Sn in Mo at 600 K
functional: ML-r2SCAN
GB segregation free energy: -0.92 eV

gold in nickel at 700 K
functional: ML-r2SCAN
GB segregation free energy: -0.60 eV

carbon in palladium at 800 K
functional: ML-r2SCAN
GB segregation free energy: -0.22 eV

H in W at 550 K
functional: ML-r2SCAN
GB segregation free energy: -1.43 eV

sodium in gold at 500 K
functional: ML-r2SCAN
GB segregation free energy: -0.25 eV

K in Ni at 800 K
functional: ML-r2SCAN
GB segregation free energy: -1.98 eV

H in Mo at 450 K
functional: ML-r2SCAN
GB segregation free energy: -0.91 eV

potassium in gold at 550 K
functional: ML-r2SCAN
GB segregation free energy: -0.98 eV